{"compound": "Ag(001)/delafossite-structured CuAlO₂(01−12) interface", "method": "ML-r2SCAN+rVV10 with HSE06 band edges", "n-type Schottky barrier height [eV]": 1.4}
{"compound": "V(110) on AlN(11−20) (wurtzite structure)", "method": "ML-r2SCAN+rVV10 with HSE06 band edges", "n-type Schottky barrier height [eV]": 2.4}
{"compound": "Ni(111) on BeAl2O4(101) (olivine structure)", "method": "ML-r2SCAN+rVV10 with HSE06 band edges", "n-type Schottky barrier height [eV]": 4.7}
{"compound": "Ce(001)/antifluorite-structured Na₂O(110) interface", "method": "ML-r2SCAN+rVV10 with HSE06 band edges", "n-type Schottky barrier height [eV]": 0.0}
{"compound": "Cu₃Au(111)/trigonal boria-structured B₂O₃(01−11) interface", "method": "ML-r2SCAN+rVV10 with HSE06 band edges", "n-type Schottky barrier height [eV]": 3.4}
{"compound": "W(110)/andalusite-structured Al₂SiO₅(101) interface", "method": "ML-r2SCAN+rVV10 with HSE06 band edges", "n-type Schottky barrier height [eV]": 2.7}
{"compound": "Ce(001)/Al₂O₃(01−12) (corundum type) interface", "method": "ML-r2SCAN+rVV10 with HSE06 band edges", "n-type Schottky barrier height [eV]": 3.1}
{"compound": "Ir(001)/sinoite-structured Si₂N₂O(110) interface", "method": "ML-r2SCAN+rVV10 with HSE06 band edges", "n-type Schottky barrier height [eV]": 4.4}
{"compound": "Zn(0001) on ZnGa2O4(001) (spinel structure)", "method": "ML-r2SCAN+rVV10 with HSE06 band edges", "n-type Schottky barrier height [eV]": 0.8}
{"compound": "Al₃Sc(111)/scheelite-structured SrMoO₄(112) interface", "method": "ML-r2SCAN+rVV10 with HSE06 band edges", "n-type Schottky barrier height [eV]": 0.7}
{"compound": "Hf(0001) on LaAlO3(11−20) (rhombohedral perovskite structure)", "method": "ML-r2SCAN+rVV10 with HSE06 band edges", "n-type Schottky barrier height [eV]": 1.0}
{"compound": "Rh(001) on CaMoO4(112) (scheelite structure)", "method": "ML-r2SCAN+rVV10 with HSE06 band edges", "n-type Schottky barrier height [eV]": 1.0}
{"compound": "Pt(001)/fluorite-structured CeO₂(111) interface", "method": "ML-r2SCAN+rVV10 with HSE06 band edges", "n-type Schottky barrier height [eV]": 1.0}
{"compound": "K(110)/β-YF3-structured YF₃(001) interface", "method": "ML-r2SCAN+rVV10 with HSE06 band edges", "n-type Schottky barrier height [eV]": 2.3}
{"compound": "Pb(001)/M′-fergusonite-structured YTaO₄(−111) interface", "method": "ML-r2SCAN+rVV10 with HSE06 band edges", "n-type Schottky barrier height [eV]": 1.5}
{"compound": "TiN(001)/zircon-structured HfSiO₄(100) interface", "method": "ML-r2SCAN+rVV10 with HSE06 band edges", "n-type Schottky barrier height [eV]": 1.7}